Surrogate-model predictions

NiSi₂ (111) (Fm-3m)/Hf (10-11) (P6₃/mmc) interface; surrogate r2SCAN+rVV10; ideal work of separation (W_sep): 3.78 J/m^2
In (001) (I4/mmm)/GeS₂ (001) (P2₁/c) interface; surrogate r2SCAN+rVV10 (remark: this method failed a lab check: work of separation); ideal work of separation (W_sep): 0.3 J/m^2
ZrSi (001) (Cmcm)/ZrSi₂ (001) (Cmcm) interface; surrogate r2SCAN+rVV10; ideal work of separation (W_sep): 2.6 J/m^2
CuPd (110)/V-terminated V₂AlC (0001) (211 MAX type); surrogate r2SCAN+rVV10 (remark: this method has passed no lab check, and failed one on pairs that react); separation work: 4.7 J/m^2
Ti₃InN (100) (Pm-3m)/Si (110) (Fd-3m) interface; surrogate r2SCAN+rVV10 (remark: this method failed a lab check: work of separation); ideal work of separation (W_sep): 2.81 J/m^2
Bi (0001)/BaF₂ (110) (fluorite type); surrogate r2SCAN+rVV10 (remark: this method failed a lab check: a work of adhesion's change between two substrates); separation work: 0.2 J/m^2
NbIr₃ (111) (Pm-3m)/Pd₅B₂ (100) (C2/c) interface; surrogate r2SCAN+rVV10; ideal work of separation (W_sep): 4.34 J/m^2
TiC (100) (Fm-3m)/SrCN₂ (01-12) (R-3m) interface; surrogate r2SCAN+rVV10 (remark: this method failed a lab check: work of separation); ideal work of separation (W_sep): 0.77 J/m^2